Machine-learning estimates, not calculations

Pm-3m Cu3Au(111) on Pm-3m Po(100) | ML-estimated r²SCAN+rVV10 | ideal work of separation 1.25 J m⁻²
rhombohedral La4Ti3O12(10-14)/cubic lithium bromide (100) | ML-estimated r²SCAN+rVV10 | ideal work of separation 0.51 J m⁻²